Neither calculated nor measured, every value below is a machine-learned model's estimate of what the named method would find. Some random noise has been added.

The ML-estimated HSE06 hybrid DFT data give the binding energy (positive if they attract) (between neutral defects) for In_B–S_N in h-boron nitride (P6₃/mmc, #194) as about 2.9 eV.
Our ML-estimated HSE06 hybrid DFT estimate of the binding energy of the complex (neutral pair from neutral constituents, positive if bound) for a substitutional Mn impurity at the Ge site adjacent to a Li interstitial defect (Mn_Ge–Li_i) in zinc blende Si0.5Ge0.5 (F-43m, ordered alloy) is 1.9 eV.
For tugarinovite-structured MoO2(-101) coated with Re(0001), with 6.2e14 C atoms per square centimetre at the boundary (remark: this method has passed no lab check, and failed one on pairs that react), ML-estimated r²SCAN+rVV10 gives the relaxed separation work as 2.21 J/m2.
In ML-estimated r2SCAN meta-GGA, the dopant segregation energy (best interface site relative to the semiconductor interior, negative if the interface is preferred) associated with an extra Zn atom between lattice sites sitting between the TiNi2Ga film and the Ge(110) surface (remark: an idealized interface) is -1.2 eV.
According to ML-estimated HSE06 hybrid DFT, the binding energy of the complex for neutral pair from neutral constituents (positive = bound) for Agᵢ-V_Hf in hafnium silicate (HfSiO₄) (I4₁/amd) equals 10.6 eV.
In ML-estimated r2SCAN meta-GGA, the film-substrate work of separation (including relaxation, with the impurity remaining on the surface where it is more stable) associated with B-terminated aluminium diboride-structured ZrB2(0001) covered first with Cr impurities at 1.2e15 cm⁻² and then with Cu(111) (remark: not checked against measurements) is 3.41 J/m2.
ML-estimated HSE06 hybrid DFT predicts the association energy for neutral defects (positive = bound) for the arsenic-tellurium pair (As_{O}–Te_{O}) in anatase TiO2 (I41/amd) to be about 1.6 eV.
Our ML-estimated r2SCAN meta-GGA estimate of the interfacial segregation energy for an extra Mn atom between lattice sites where amorphous Sc2O3 meets Si3Ge(001) (remark: an idealized interface; a learned potential made the glass) is -0.4 eV.
Applied to a pair made of a Bi dopant on an O site and a P dopant on an O site (Bi_O–P_O) in sinoite (Si2N2O), ML-estimated HSE06 hybrid DFT gives the complex binding energy (neutral defects, energy cost of separating the pair) as about 0.6 eV.
Applied to one In atom in place of a host Si atom sitting between the TiGe2 (C54) film and the Si(111) surface (remark: an idealized interface), ML-estimated r2SCAN meta-GGA gives the segregation energy as -1.4 eV.
